At the ML-r²SCAN level, the strontium zinc oxide Sr2ZnO3 [Cmc2_1] shows a total (electronic + ionic) dielectric constant of 11. At the ML-r2SCAN+rVV10 level, C(100) (Fd-3m) on top of HfIr3(111) (Pm-3m) (remark: this method failed a lab check) shows a W_sep of 5.3 J m⁻². According to ML-r2SCAN and r2SCAN+rVV10, the strontium silver selenide SrAg2Se2 [P-3m1] has a total (electronic + ionic) dielectric constant of 13. At the ML-r2SCAN with HSE06 band edges level, a film of Ni4B3 on ZnTe(001) (remark: this method failed a lab check) shows an n-type barrier height of 1.2 eV. At the ML-r²SCAN level, ordered ZrGa0.5Al2.5 [Pbam] shows a bulk modulus B of 111 GPa. At the ML-r2SCAN+rVV10 with HSE06 band edges level, PdS2 monolayer on a TaN(100) electrode (remark: this method failed a lab check) shows an n-type barrier height of 1.0 eV. According to ML-HSE, the tantalum titanium palladium sulfide Ta12Ti3Pd4S32 [R3m] has an estimated bandgap of 0.0 eV. According to ML-r²SCAN, Sr6TaGa9Si13 [C2/m] has a bulk modulus B of 67 GPa. According to ML-r2SCAN+rVV10, Tl3Ba2TaS6 [P21] has a formation enthalpy of -1.4 eV per atom. According to ML-r2SCAN and r2SCAN+rVV10, tellurium trioxide [C2/m] has a total (electronic + ionic) dielectric constant of 7. At the ML-DD-RSH-CAM level, Dy vacancy in Dy2S3 [R-3c] (remark: further charges may be stable; 4f levels left out) shows an acceptor ionization energy (0/-1) of 1.3 eV. According to ML-HSE06 with spin–orbit coupling, the AlxGa1−xSb (x = 0.4375)–AlAs1−xSbx (x = 0.875) heterointerface grown on InP0.625Sb0.375(001) (remark: this method failed a lab check) has a CBM of AlAs0.125Sb0.875 relative to Al0.4375Ga0.5625Sb of 0.0 eV. According to ML-r²SCAN, the Pd-Pt-Rh-Au compound PdPt2Rh12Au3 [P4/mmm] has a shear modulus G of 91 GPa. At the ML-r²SCAN level, Si15As4N8O12 [Pmma] shows a high-frequency dielectric constant of 3.5. According to ML-r²SCAN, P-doped Al at 850 K has a free energy of grain boundary segregation of -0.6 eV. At the ML-r2SCAN and r2SCAN+rVV10 level, Rb3OCl [P6_3/mmc] shows a total (electronic + ionic) dielectric constant of 9.